Properties predicted by machine learning (not first-principles results).

## Hf<sub>3</sub>Zr<sub>3</sub>CoIr<sub>2</sub> (space group P-62m, hexagonal)
ML-r²SCAN results
ω<sub>p</sub>: 3.1 eV

## La<sub>2</sub>Pt<sub>4</sub>PdAl<sub>3</sub> (space group Cmmm, orthorhombic)
ML-r²SCAN results
ω<sub>p</sub>: 4.0 eV